Note: every value here is a machine-learned estimate of the named method's result; none was calculated or measured. Some random noise has been added.

For Ta(110) on C-ended Ti3AlC(111) (antiperovskite structure) with O at 9.5 atoms per nm² between them (remark: not checked against measurements), we find the ML-r2SCAN work of separation (relaxed separated slabs minus the joined interface, per unit area, with the impurity on its preferred side) to be 3.5 J/m².
For the relaxed work of separation for the La(111)/B-ended aluminium diboride-type ZrB2(0001) boundary decorated with 7.7 Cl atoms per square nanometre (remark: not checked against measurements), the ML-r2SCAN value is 2.8 J/m2.
Q: What is the ML-r2SCAN+rVV10 film-substrate work of separation (including relaxation, with the impurity remaining on the surface where it is more stable) for Ag(001) bonded to Ga2O3(100) (β-gallia structure) with a sheet density of 4.3e14 C atoms per cm² in between (remark: this method failed a lab check: a work of adhesion's change between two substrates)? A: about 0.25 J/m2.
The ML-r2SCAN number for the impurity-modified work of separation of an overlayer of Cu(111) on Co2Si-type Ni2Si(210) with Cl at 4.8 atoms per nm² at the buried interface (remark: not checked against measurements) is 0.3 J/m2.
The table lists the ML-r2SCAN energy of segregation (dopant at the optimal interface site minus dopant in the semiconductor) for the B_Si substitutional defect at the boundary between Si(001) and a film of Sc2Pt (remark: an idealized interface) as -1.3 eV.
For the association energy (energy released on pairing, with all species neutral) for substitutional Sr on the Sn site and Fe substituting for Sn side by side in SnO (P4/nmm), the ML-HSE06 value is 0.4 eV.
ML-r2SCAN solute segregation energy (energy with the dopant at its preferred interface site less that with it in the semiconductor) for the ScP/Si(001) interface with N at an interstitial site (remark: an idealized interface): about -2.0 eV.
Within ML-r2SCAN, the minimum segregation energy (interface minus semiconductor interior, at the most favourable site) for a substitutional S atom located at the Si(001)/Ni (fcc) boundary (remark: an idealized interface) comes to -1.94 eV.
The short answer is that the ML-r2SCAN segregation energy (minimum dopant energy over interface sites minus its energy within the semiconductor) for Al substituting for Si at the Cr3Ge/SiGe(001) interface (remark: an idealized interface) is -0.9 eV.
The best-site segregation energy that ML-r2SCAN assigns to substitutional C on the Si site placed at the Ti5Sn3 (relaxed from COD 1541129)-on-Si(001) interface (remark: an idealized interface) is -0.99 eV.
With the ML-r2SCAN functional, the interfacial dopant segregation energy for an interface between ZrGe2 and Si(001) containing a single Pt interstitial (remark: an idealized interface) works out to -1.73 eV.
In the case of In(101) deposited over 11.8 atoms/nm² of F on Ti-ended Mn5Si3-type Ti5Si3(0001) (remark: this method has passed no lab check, and failed one on pairs that react), the impurity-modified work of separation from ML-r2SCAN+rVV10 is about 0.5 J/m2.
Property: best-site segregation energy (interface minus semiconductor interior); system: B substituting for Si in the interfacial region of amorphous SnO2/Si(001) (remark: an idealized interface; a learned potential made the glass); ML-r2SCAN value: about -0.5 eV.
As for SiGe with Y substituting for Si sitting right next to the Zr_i defect (remark: all defects neutral), the defect-pair binding energy with ML-HSE06 comes out at about 2.1 eV.
For the pair binding energy (energy of the isolated neutral defects minus that of the neutral pair) for In occupying one Si site adjacent to F occupying one Ge site in SiGe, ordered as zinc blende (the real alloy is random), the ML-HSE06 value is about 1.8 eV.
At the ML-HSE06 level, the binding energy (cost of moving the two defects far apart, all species neutral) for the nearest-neighbour configuration of Nb on the Si sublattice and a single Fe atom replacing Ge in SiGe (F-43m) is 2.85 eV.
[ML-HSE06] The complex binding energy (sum of the two neutral formation energies minus that of the neutral pair) for a defect pair in SiGe (F-43m) with the Au_i defect next to In at a site normally held by Ge is about 0.8 eV.
Within the ML-r2SCAN approximation, the interfacial work of separation (both surfaces relaxed, impurity retained by the one that binds it more strongly) for an overlayer of Pt(001) on ZrSiO4(100) (zircon structure) with a sheet density of 3.2e14 O atoms per cm² at the buried interface (remark: not checked against measurements) takes the value about 0.91 J/m2.
